Output of a DFT surrogate for materials that may not exist.

CaxPb1−xHfO3 (x = 0.5)/BiAlxY1−xO3 (x = 0.25) (substrate: PbSnO3(001)) | an ML model of a dielectric-dependent hybrid+SOC (remark: this method failed a lab check) | hole barrier from the first layer into the second: 0.07 eV
Sr3B2S6 [#15], Be_B | ML-DD-RSH-CAM (remark: further charges may be stable) | transition level above valence band (+1/0): 0.87 eV
Cr4Sn15Te12S24 [#78], temperature: 300 | ML-r2SCAN+D4 | mean lattice thermal conductivity with one isotope of each element at 300 K by the Boltzmann equation in r2SCAN: 2.23 W/(m K)
BaZr0.75Ti0.25O3/KTa0.25Nb0.75O3 on BiScO3(001) | an ML model of a dielectric-dependent hybrid+SOC (remark: this method failed a lab check) | electron barrier from the first layer into the second: -1.11 eV
MgBe3O4 [#31], V_Mg, in the growth that favours it most | ML-r2SCAN with HSE06 band edges (remark: further charges may be stable) | formation energy with Fermi level in mid gap: 0.17 eV
Mg2As2O7 [#15] | ML-r2SCANh (remark: without LO-TO splitting) | top optical phonon: 985 cm-1
Ca0.5Pb0.5TiO3/SrZr0.75Hf0.25O3 on Ba0.5Sr0.5Hf0.25Sn0.75O3(001) | an ML model of a dielectric-dependent hybrid+SOC (remark: this method failed a lab check) | electron barrier from the first layer into the second: 2.01 eV
InxGa1−xN (x = 0.0625)/AlN (substrate: AlN(0001)) | ML-HSE06+SOC (remark: this method failed a lab check) | electron barrier from the first layer into the second: 1.62 eV
Pb(111)–AlF3(01−12) (rhombohedral trifluoride structure) interface | ML-r2SCAN+rVV10 with HSE06 band edges | electron barrier: 1.34 eV
C6H6MnN4S2 [#14] | ML-r2SCAN+rVV10 | estimated band gap: 2.40 eV
F-43m ZnS(110) on P-4m2 Ga2AsP(112) [zincblende (110)] | ML-r2SCAN+rVV10 (remark: this method failed a lab check) | work of separation: 1.55 J/m²
monolayer Bi2Te3 on Cr(100) | ML-r2SCAN+rVV10 | unrelaxed work of separation: 4.30 J/m²
AlxGa1−xAs (x = 0.9375)/AlAs1−xPx (x = 0.3125) (substrate: Al0.0625Ga0.9375As(001)) | ML-HSE06+SOC (remark: this method failed a lab check) | hole barrier from the first layer into the second: 0.14 eV
non-crystalline Si33.1Zr7.3O17.3N42.3 | ML-r2SCAN+rVV10 (remark: a learned potential made the glass) | density: 3.43 g/cm³
PdCu2Be6 [I4/mmm] | ML-r2SCAN+rVV10 | shear modulus: 94 GPa
TiS2 [#164], Al_Ti, in the growth that favours it most | ML-r2SCAN+rVV10 with HSE06 band edges (remark: further charges may be stable) | formation energy with Fermi level in mid gap: 0.60 eV